A Se dopant on a P site in Ir2CaP2 (space group P3221, no. 154) was studied in ML-HSE06 (remark: further charges may be stable), where its trap level E_t − E_v (0/-) equals 0.6 eV.
PdSr2H4 (space group Pnma, no. 62) was studied in ML-r²SCAN, where its E_f equals -0.6 eV/atom.